Machine-learning estimates, not calculations

- Heusler Co₂MnGe (110) on top of monoclinic MgGeO₃ (110): ML-predicted r²SCAN+rVV10 (remark: this method failed a lab check: work of separation) work of interfacial separation 0.9 J/m^2
- Fm-3m Au(111) on I4/mcm W2B(001): ML-predicted r²SCAN+rVV10 work of interfacial separation 3.9 J/m^2